Machine-learning estimates, not calculations

surrogate HSE06 run on 4H-SiC (space group P63mc), Si monovacancy adjacent to Sn at a site normally held by Si finished: stabilization energy of the pair in Sn_Si(0) + v_Si(-1) → Sn_Si–v_Si(-1) = 0.14 eV
ML-estimated HSE06 run on monoclinic HfO2, B on Hf's site next to C on O's site finished: pair binding energy at total charge +3 = 4.36 eV